Machine-learning estimates, not calculations

4H-silicon carbide, fluorine–arsenic defect pair (F(Si)–As(Si)) by estimated DFT-HSE06 -> binding energy (positive if they attract) (As_Si(+1) + F_Si(-3) → As_Si–F_Si(-2)) 1.93 eV